{"formula": "Th4AuN3", "sg": "I4/mmm", "xc": "ML-DFT-r2SCAN", "room-temperature resistivity [μΩ-cm]": 35.5}
{"formula": "Sb8Pd", "sg": "P-4m2", "xc": "ML-DFT-PBEsol", "room-temperature resistivity [μΩ-cm]": 31.8}
{"formula": "YHf3V2B6", "sg": "C2/m", "xc": "ML-DFT-PBEsol", "room-temperature resistivity [μΩ-cm]": 42.5}
{"formula": "DyAl3", "sg": "R-3m", "xc": "ML-PBEsol + spin-orbit coupling", "room-temperature resistivity [μΩ-cm]": 20.6}
{"formula": "Yb2Si3GeOs4Pt2", "sg": "P-3m1", "xc": "ML-DFT-PBEsol", "room-temperature resistivity [μΩ-cm]": 30.3}
{"formula": "Mg3Pd2", "sg": "R-3m", "xc": "ML-DFT-r2SCAN", "room-temperature resistivity [μΩ-cm]": 6.4}
{"formula": "Sc2In8PtAu", "sg": "P-1", "xc": "ML-DFT-r2SCAN", "room-temperature resistivity [μΩ-cm]": 28.0}
{"formula": "Al2HfN3", "sg": "C222", "xc": "ML-DFT-r2SCAN", "room-temperature resistivity [μΩ-cm]": 22.3}
{"formula": "ZrMn4Ge6", "sg": "I-42m", "xc": "ML-DFT-r2SCAN", "room-temperature resistivity [μΩ-cm]": 172}
{"formula": "NaCdInBi2", "sg": "P2/m", "xc": "ML-DFT-r2SCAN", "room-temperature resistivity [μΩ-cm]": 92}
{"formula": "Hf2Ni2Co", "sg": "P4/mbm", "xc": "ML-DFT-r2SCAN", "room-temperature resistivity [μΩ-cm]": 37.1}
{"formula": "Ag6InBi", "sg": "P-6m2", "xc": "ML-PBEsol + spin-orbit coupling", "room-temperature resistivity [μΩ-cm]": 15.5}
{"formula": "CrRh4", "sg": "I4/m", "xc": "ML-DFT-r2SCAN", "room-temperature resistivity [μΩ-cm]": 17.3}
{"formula": "YGa4", "sg": "I4/mmm", "xc": "ML-DFT-r2SCAN", "room-temperature resistivity [μΩ-cm]": 29.7}
{"formula": "Y2GeAs3", "sg": "P-3m1", "xc": "ML-PBEsol + spin-orbit coupling", "room-temperature resistivity [μΩ-cm]": 48}
{"formula": "K2Ta3S6", "sg": "I4mm", "xc": "ML-DFT-r2SCAN", "room-temperature resistivity [μΩ-cm]": 86}
{"formula": "Ti6CrP4", "sg": "I4/mmm", "xc": "ML-DFT-r2SCAN", "room-temperature resistivity [μΩ-cm]": 65}
{"formula": "Hf2PtB2", "sg": "P4/mbm", "xc": "ML-DFT-r2SCAN", "room-temperature resistivity [μΩ-cm]": 33.4}
{"formula": "Li3Cu6Sn5Pt8", "sg": "R-3", "xc": "ML-DFT-r2SCAN", "room-temperature resistivity [μΩ-cm]": 17.4}
{"formula": "Rh5Ir6Cu", "sg": "Amm2", "xc": "ML-DFT-PBEsol", "room-temperature resistivity [μΩ-cm]": 21.3}
{"formula": "Mg2Pd4BiSb", "sg": "R-3m", "xc": "ML-DFT-r2SCAN", "room-temperature resistivity [μΩ-cm]": 26.8}
{"formula": "InGe", "sg": "F-43m", "xc": "ML-DFT-r2SCAN", "room-temperature resistivity [μΩ-cm]": 26.6}
{"formula": "YGaAgSnAu2", "sg": "C2", "xc": "ML-DFT-r2SCAN", "room-temperature resistivity [μΩ-cm]": 26.4}
{"formula": "BaCuSn2", "sg": "Cmcm", "xc": "ML-DFT-r2SCAN", "room-temperature resistivity [μΩ-cm]": 31.7}
{"formula": "CaGe2B2C", "sg": "Amm2", "xc": "ML-DFT-r2SCAN", "room-temperature resistivity [μΩ-cm]": 21.8}
{"formula": "Zr3Si", "sg": "Pm-3m", "xc": "ML-DFT-r2SCAN", "room-temperature resistivity [μΩ-cm]": 63}
{"formula": "Li5Sr2Al5", "sg": "P-6m2", "xc": "ML-DFT-r2SCAN", "room-temperature resistivity [μΩ-cm]": 35.8}
{"formula": "Al3Se4", "sg": "C2/m", "xc": "ML-DFT-r2SCAN", "room-temperature resistivity [μΩ-cm]": 56}
{"formula": "La6SnIr3Pt6", "sg": "Imm2", "xc": "ML-PBEsol + spin-orbit coupling", "room-temperature resistivity [μΩ-cm]": 80}
{"formula": "V4Se5", "sg": "I4/m", "xc": "ML-PBEsol + spin-orbit coupling", "room-temperature resistivity [μΩ-cm]": 163}
{"formula": "Co12NiSn6Sb7", "sg": "P1", "xc": "ML-DFT-r2SCAN", "room-temperature resistivity [μΩ-cm]": 35.6}
{"formula": "PtCa2", "sg": "I41/amd", "xc": "ML-DFT-r2SCAN", "room-temperature resistivity [μΩ-cm]": 19.8}